# Values estimated by a neural network for materials that may not exist

With ML-r2SCAN, we obtain for Ru2P/GaAs(110) an interface energy per unit area of 0.90 J m-2. With ML-r2SCAN, we obtain for Au3In/6H-SiC(0001) an interface energy per unit area of 1.44 J m-2. Calculations on LaNi3 on ZnO(10-10) with ML-r2SCAN yield an interface energy per unit area of -2.39 J m-2. With ML-r2SCAN, we obtain for ScIn3/Si(110), with interfacial B an interface energy per unit area of 0.73 J m-2. Calculations on ZrAg/InAs(001) with ML-r2SCAN yield an interface energy per unit area of -0.70 J m-2. Calculations on CaSi/F-terminated diamond(110) with ML-r2SCAN yield an interface energy per unit area of -5.06 J m-2. With ML-r2SCAN, we obtain for YRh2/diamond(001) an interface energy per unit area of 3.95 J m-2. With ML-r2SCAN, we obtain for Zr3Au/diamond(111) an interface energy per unit area of 2.51 J m-2.